Crystal, Space group, System, Theory, Effective mass of electrons [m_e]
ordered Sr0.5Ca0.5Zn0.5Cd0.5Se2, No. 61, -, ML-r2SCAN meta-GGA, 0.24
AuLa2KO4, No. 164, -, ML-r2SCAN meta-GGA, 1.1
InZn3AgS5, No. 20, -, ML-r2SCAN meta-GGA, 0.20
RbTl3VSn2Sb4O10, P212121, -, "ML-r²SCAN+U, without spin-orbit coupling, over all directions", 1.1
OsCu2Br6, No. 148, -, ML-r²SCAN+rVV10, 3
InCd3Mg7Hf2LiO16, No. 43, carriers: electrons, ML-HSE06 with spin-orbit coupling where it matters, 0.4
Li4AlSc3O8, P21/m, -, ML-r2SCAN meta-GGA, 1.2
CoBiSr2O6, No. 87, -, ML-r²SCAN+U, 0.6
Ga32O47Te, C2, -, "ML-HSE06 with spin-orbit coupling where it matters, over all directions", 0.3
Rb2BF5, C2/m, -, ML-r2SCAN meta-GGA, 0.6
C10H8CdClN3O2, No. 2, -, ML-r²SCAN+rVV10, 7
CaCeP2, Cmc21, -, ML-r²SCAN+rVV10, 24
Sm4Sr3O9, No. 155, -, ML-r2SCAN meta-GGA, 0.6
In2La7Rb3Br15Cl7, No. 164, -, ML-r²SCAN+rVV10, 7
CuCa2H6, No. 5, -, ML-r2SCAN meta-GGA, 0.8
Rb2TbYbAgBiCl12, R3, -, ML-r²SCAN+rVV10, 30
TiTaVO6, Pc, -, ML-r²SCAN+U, 3
TlK4Cl5, No. 87, -, ML-r²SCAN+rVV10, 0.8
Tl3Pb2ThS6, C2/m, -, ML-r²SCAN+rVV10, 0.4
Al2GeTeS3, No. 3, -, ML-r2SCAN meta-GGA, 0.6
C8H2O4Br4, C2/m, -, "ML-r²SCAN+rVV10, without spin-orbit coupling, over all directions", 3
KSiON, Ima2, -, ML-r2SCAN meta-GGA, 0.5
Al2ZnTe3S, No. 1, -, ML-r²SCAN+rVV10, 0.3
HfLi2Cs2S4, No. 21, -, ML-r²SCAN+rVV10, 0.9
Cs4AgIBr2, C2/m, -, ML-r²SCAN+rVV10, 0.7
Al2MgGeN4, No. 31, -, ML-r²SCAN+rVV10, 0.3
CuRbTe, No. 198, -, ML-r2SCAN meta-GGA, 0.3
Ba2MnBr2O8, No. 14, -, ML-r²SCAN+U, 2.4
SnScAgS3, No. 63, -, ML-r2SCAN meta-GGA, 0.7
SnZrCaSrO6, No. 216, -, ML-r2SCAN meta-GGA, 0.4
Be6Si3Te8S4, Pmma, -, ML-r2SCAN meta-GGA, 0.5
BeCd5S6, No. 12, -, ML-r2SCAN meta-GGA, 0.20